Estimated by a model fitted to DFT

tetragonal MnGa(001)/tetragonal GeO₂(100) interface / ML-predicted r²SCAN+rVV10 (remark: this method failed a lab check: work of separation) / ideal work of separation (W_sep): 2.87 J m⁻²
Mo-ended cubic perovskite-type SrMoO₃(001)/La(001) interface / ML-predicted r²SCAN+rVV10 (remark: this method has passed no lab check, and failed one on pairs that react) / separation work: 2.27 J m⁻²
tetragonal Hf₂Si(001)/tetragonal NbPd₃(101) interface / ML-predicted r²SCAN+rVV10 / ideal work of separation (W_sep): 4.34 J m⁻²
fcc Cu(110)/cubic CoAl(110) interface / ML-predicted r²SCAN+rVV10 / ideal work of separation (W_sep): 3.5 J m⁻²
B-ended aluminium diboride-type ScB₂(0001)/K(110) interface / ML-predicted r²SCAN+rVV10 (remark: this method has passed no lab check, and failed one on pairs that react) / separation work: 1.82 J m⁻²
rhombohedral Bi₂Te₃(0001)/cubic RbI(100) interface / ML-predicted r²SCAN+rVV10 / ideal work of separation (W_sep): 0.21 J m⁻²
P63/mmc Ti3AlC2(0001) on C2/c Ta6S(100) / ML-predicted r²SCAN+rVV10 / ideal work of separation (W_sep): 3.92 J m⁻²
P63/mmc CuS(0001) on R-3c CaCO3(0001) / ML-predicted r²SCAN+rVV10 (remark: this method failed a lab check: work of separation) / ideal work of separation (W_sep): 0.57 J m⁻²